formula	space group	case	method	remark	result
CsI	Pm-3m	-	ML-HSE06	-	predicted bandgap 4.9 eV
LaCuSeS	P21/c, #14	v_S center	ML-HSE06	further charges may be stable	trap level Et − Ev (+/0) 1.1 eV
CdS/In0.75Al0.25As0.75P0.25 heterojunction, coherently strained to (001)-oriented InP	-	-	ML-HSE06 + spin-orbit coupling	this method failed a lab check	valence band offset ΔEv (positive if lower in the second layer) -1.2 eV
DyPtAs	P63/mmc, #194	-	ML-r²SCAN	-	electron-phonon resistivity at 300 K 46 μΩ-cm
Rh(111) on ZrSiO4(101) (zircon structure)	-	-	ML-r2SCAN+rVV10	this method failed a lab check	interface separation energy 1.4 J m-2
Ba7Zr2Ga3Au9S20	P212121, #19	-	ML-r²SCAN	-	electron effective mass 1.0 m_0
a-(Al2O3)0.402(Y2O3)0.384(MgO)0.214	-	-	ML-r²SCAN	a learned potential made the glass	formation energy -3.4 eV/atom
Au2Pt2O7	Fd-3m, #227	v_O (q = 0) center, oxygen chemical potential at its upper limit	ML-r²SCAN	-	defect formation energy 1.6 eV